# Learned estimates of DFT results for real and hypothetical materials

We ran ML-hybrid DFT (HSE06) on YGdF6 in P-6 and found that its electronic permittivity is 2.49.

We ran ML-hybrid DFT (HSE06) on BeAs2 in Pnnm and found that its electronic permittivity is 11.1.

We ran ML-DFT (r2SCAN) on InZn3V2F12 in Cmcm and found that its electronic permittivity by r2SCAN is 2.88.

We ran ML-DFT (r2SCAN) on Sr2Ge5Si3O18 in P-6 and found that its electronic permittivity by r2SCAN is 2.90.